A fitted model's guesses for materials that may not exist (not first-principles results)

Q: What does ML-r2SCAN+rVV10 give for Ba2CuN2 (barium copper nitride) (space group I4/mmm)?
A: The bulk modulus is 63 GPa.

Q: What does ML-r²SCAN give for Sr2WO5 (strontium tungsten oxide) (space group Pnma)?
A: The mean lattice thermal conductivity with one isotope of each element at 300 K by the Boltzmann equation in r2SCAN is 2.52 W/(m K).

Q: What does ML-r2SCAN+rVV10 give for 1L SnO in contact with Ta(111)?
A: The unrelaxed work of separation is 2.27 J/m².

Task: estimate the ML-r²SCAN result for Ta and Cd on each other's sites in CdTa2O6 (space group Pbcn) (charge: 0).
Answer: energy to exchange two nearby atoms 1.68 eV

Task: estimate the ML-r²SCAN result for Ho6H10WC9O13 (space group R-3).
Answer: electronic permittivity by r2SCAN 3.81

Task: estimate the ML model of the study of a defect (r2SCAN, against HSE06's band edges, with one trapped carrier's self-interaction removed) result for a P dopant on a S site in CaZnOS (calcium zinc oxysulfide) (space group P63mc) (remark: further charges may be stable).
Answer: defect's formation energy in mid-gap, under the growth that favours it 1.07 eV

Task: estimate the ML-r2SCAN+rVV10 result for a-Sb73Se25S2 (at.%) (remark: a learned potential made the glass).
Answer: density 5.82 g/cm³

Task: estimate the ML-r2SCAN, quasi-harmonic to first order result for Nb3Sb (space group Pm-3n).
Answer: mean linear thermal expansion at 300 K by r2SCAN 7.0 10⁻⁶/K